Estimates for ideal, clean interfaces

Pb(111) on S-ended Ti2SC(0001) (211 MAX structure) by ML-estimated r2SCAN+rVV10 (remark: this method has passed no lab check, and failed one on pairs that react) => W_sep 0.93 J m-2